the barium triselenide (001)/silicon(100) heterojunction, lattice match 2 was studied in ML-r2SCAN+rVV10 with HSE06 band edges, where its valence band offset (BaSe3 relative to Si) equals -0.61 eV.
the Ag2BaS2(10-11)/Sr3SiO(100) heterojunction was studied in ML-r2SCAN+rVV10 with HSE06 band edges, where its valence band offset (Ag2BaS2 relative to Sr3SiO) equals -1.99 eV.